Note: every value here is a machine-learned estimate of the named method's result; none was calculated or measured. Some random noise has been added.

Method: ML-predicted r²SCAN; property: relaxed adhesion energy (work per area to split the interface, minimized over which surface keeps the impurity); structure: an interface holding 10.4 F atoms per square nanometre between Sn(100) and Li₃PO₄(110) (remark: not checked against measurements); value: 0.52 J/m2.
ML-predicted r²SCAN predicts the work of adhesion (energy per area to part the interface into relaxed surfaces, leaving the impurity where the energy is lower) for Pd₂Si(112̄1) covered first with a sheet density of 1.9e14 B atoms per cm² and then with W(110) (remark: not checked against measurements) to be 3.6 J/m2.
The ML-predicted HSE06 pairing energy (positive = bound) for neutral pair from neutral constituents for Ce-site Si complexed with O-site Te in ceria (cerium(IV) oxide) (Fm-3m) is 3.6 eV.
Applied to Be substituting for Si at the buried interface of ScCu-covered Si(100) (remark: an idealized interface), ML-predicted r²SCAN gives the segregation energy as -2.46 eV.
ML-predicted HSE06 predicts the binding energy (positive if they attract) (between neutral defects) for calcium incorporated on the gallium sublattice paired with vanadium incorporated on the gallium sublattice in CuAu-I ordered InGaAs₂ (P-4m2, tetragonal, ordered alloy structure) to be 1.3 eV.
ML-predicted r²SCAN | a single N interstitial at the V₃B₂ (relaxed from COD 1510850)/SiGe(100) interface (remark: an idealized interface) | segregation energy | about -2.0 eV
[ML-predicted r²SCAN] The relaxed film-substrate work of separation for RuAl(110) deposited over S at an areal density of 12.7 nm^-2 on Mg-terminated KMgF₃(001) (remark: not checked against measurements) is 0.1 J/m2.
For the pair binding energy for neutral defects (isolated defects minus complex) of Br on N's site next to interstitial Hf in beta-Si3N4 (P63/m), ML-predicted HSE06 yields about -1.16 eV.
The bulk-to-interface transfer energy (dopant energy at the best interface site minus that in the semiconductor) for one S atom in place of a host Si atom located at the Si(111)/NbCr₂ (relaxed from COD 1524739) boundary (remark: an idealized interface), according to ML-predicted r²SCAN, is -2.14 eV.
Turning to N at an interstitial site at the interface that Si(110) forms with V₃Ge (relaxed from COD 1538974) (remark: an idealized interface), the ML-predicted r²SCAN best-site segregation energy amounts to about -1.0 eV.
As for an extra Ag atom between lattice sites at an interface site in the Mo₃Si (A15)/Si(110) stack (remark: an idealized interface), the segregation energy (dopant energy at the best interface site minus that inside the semiconductor) with ML-predicted r²SCAN comes out at -2.2 eV.
Turning to the Cr–O complex (Cr_Cd–O_i) in Cd1 Te1, the ML-predicted HSE06 pairing energy for neutral pair from neutral constituents (isolated defects minus complex) amounts to 2.8 eV.
ML-predicted r²SCAN puts the segregation energy (best interface site versus semiconductor bulk, negative values favour pile-up) for the Lu₅Si₃/Ge(100) heterointerface hosting In on a host lattice site (remark: an idealized interface) at -1.31 eV.
Q: What is the ML-predicted HSE06 binding energy (positive if they attract) (between neutral defects) for interstitial Au next to interstitial C in alpha-quartz GeO2 (P3121)? A: 1.2 eV.
[ML-predicted r²SCAN] The bulk-to-interface transfer energy (dopant energy at the best interface site minus that in the semiconductor) for Bi occupying one Si site at the junction of Bi (arsenic type) and Si(111) (remark: an idealized interface) is -1.3 eV.
For a system consisting of Sb(0001) on Ta₂C(011̄1) with N at 0.62 monolayer coverage trapped beneath the film (remark: this method has passed no lab check, and failed one on pairs that react), the ML-predicted r2SCAN+rVV10 work of separation (relaxed separated slabs minus the joined interface, per unit area, with the impurity on its preferred side) is 0.56 J/m2.
Note that the ML-predicted r²SCAN interface segregation energy (referenced to the dopant inside the semiconductor, negative if the best interface site attracts it) for the ZrPt₃/Ge(110) interface with Se at a site normally held by Ge (remark: an idealized interface) is about -1.8 eV.
